Machine-learning estimates, not calculations

Q: What does ML-HSE06 give for a complex of Mo occupying one Hf site and substitutional W on the Hf site at nearest-neighbour separation in monoclinic HfO2?
A: The E_B (neutral) is 0.05 eV.

Q: What does ML-HSE06 give for the first-neighbour pair formed by F occupying one O site and substitutional B on the Al site in α-Al2O3?
A: The neutral complex dissociation energy is 1.93 eV.